ML-r2SCAN+rVV10 gives a trigonal CdAs₂O₆(101̄0)/cubic InP(111)B junction (remark: this method failed a lab check) a work of separation of 1.3 J/m².

ML-r2SCAN+rVV10 predicts that Fd-3m Ge(110) on Cmc21 Ag2GeS3(100) (remark: this method failed a lab check) has a work of separation of 0.8 J/m².

ML-r2SCAN+rVV10 predicts that an orthorhombic PtSi(101)/cubic Ag(111) junction (remark: this method failed a lab check) has a work of separation of 2.3 J/m².

ML-r2SCAN+rVV10 gives a cubic Mg₂Sn(111)/orthorhombic CaSc₂O₄(001) junction (remark: this method failed a lab check) a work of separation of 1.0 J/m².

ML-r2SCAN+rVV10 predicts that a cubic FeRh(100)/tetragonal SnO(001) junction (remark: this method failed a lab check) has a work of separation of 1.9 J/m².

ML-r2SCAN+rVV10 predicts that a cubic ZnS(111)B/hexagonal VP(101̄0) junction (remark: this method failed a lab check) has a work of separation of 1.1 J/m².

ML-r2SCAN+rVV10 gives R-3m KLaS2(0001) on P63mc ZnO(0001)B, fit 4 (remark: this method failed a lab check) a work of separation of 1.0 J/m².

ML-r2SCAN+rVV10 predicts that a hexagonal Ru₇B₃(101̄0)/Ca₂ZnO₃(001) (C2/c) junction, coincidence cell 2 (remark: this method failed a lab check) has a work of separation of 1.9 J/m².

ML-r2SCAN+rVV10 gives a tetragonal Hf₃Te₂(001)/TiO₂(100) (P4₂/mnm) junction (remark: this method failed a lab check) a work of separation of 0.4 J/m².

ML-r2SCAN+rVV10 predicts that P2/c GdTaO4(001) on Pmmn Cu3Ge(001) (remark: this method failed a lab check) has a work of separation of 0.9 J/m².

ML-r2SCAN+rVV10 gives P63/mmc AuSn(0001) on C2/c GdNbO4(010) (remark: this method failed a lab check) a work of separation of 0.5 J/m².

ML-r2SCAN+rVV10 gives Pnma Sr2Si(100) on Fddd Sc2Se3(001) (remark: this method failed a lab check) a work of separation of 1.1 J/m².